{"compound": "Ag₃Be₂In₃Te₈", "space_group": "P4̄", "method": "ML-r2SCAN+rVV10", "m_n* parallel to the (001) plane [m_0]": 0.134}
{"compound": "rubidium magnesium trifluoride (RbMgF₃)", "space_group": "P6₃/mmc", "method": "ML-r²SCAN", "m_n* parallel to the (001) plane [m_0]": 0.48}
{"compound": "Na4In3GaO8", "space_group": "R-3m", "method": "ML-r²SCAN", "m_n* parallel to the (001) plane [m_0]": 0.30}
{"compound": "KRbPaCl6", "space_group": "P-3m1", "method": "ML-r2SCAN+rVV10", "m_n* parallel to the (001) plane [m_0]": 24.8}
{"compound": "BaMgZrCl6", "space_group": "P-31c", "method": "ML-r2SCAN+U", "m_n* parallel to the (001) plane [m_0]": 8.6}
{"compound": "Ra₄NbZn₃F₁₈", "space_group": "I4/mmm", "method": "ML-r²SCAN", "m_n* parallel to the (001) plane [m_0]": 13.9}
{"compound": "ordered Hg₀.₅Mg₀.₅S", "space_group": "P4̄m2", "method": "ML-r2SCAN+rVV10", "m_n* parallel to the (001) plane [m_0]": 0.190}
{"compound": "RbScS₂", "space_group": "R3̄m", "method": "ML-r2SCAN+rVV10", "m_n* parallel to the (001) plane [m_0]": 0.58}
{"compound": "CsSrIrF6", "space_group": "P312", "method": "ML-r²SCAN", "m_n* parallel to the (001) plane [m_0]": 5.9}
{"compound": "TlCdAsBr₆", "space_group": "P312", "method": "ML-r2SCAN+rVV10", "m_n* parallel to the (001) plane [m_0]": 1.01}
{"compound": "La₃CoGa₂O₉", "space_group": "P3̄m1", "method": "ML-r2SCAN+U", "m_n* parallel to the (001) plane [m_0]": 0.90}
{"compound": "Eu6WO12", "space_group": "R-3", "method": "ML-r²SCAN", "m_n* parallel to the (001) plane [m_0]": 19.1}